Estimates, from a fitted model

# ML-estimated rigidity [GPa]; ML-estimated enthalpy of formation [eV/atom]
TiV2 = 32 -0.04
Si12Ir19 = 110 -0.57
NdB5.79S0.08 = 110 -0.51
Sm2Ru2S7 = 50 -1.33
KHgBr3 = 7.6 -1.17
Ti2NiC = 90 -0.65
CoPd4 = 61 -0.03
Cu1.8Co0.2O = 14 -0.64